BaNbFe<sub>3</sub>As<sub>4</sub>O<sub>18</sub> [P4/m, tetragonal]
functional: ML-r2SCAN+U
modulus of elasticity in shear: 44.6 GPa

Y<sub>6</sub>Ge<sub>5</sub>Te [C2/m, monoclinic]
functional: ML-r2SCAN+rVV10
modulus of elasticity in shear: 41.7 GPa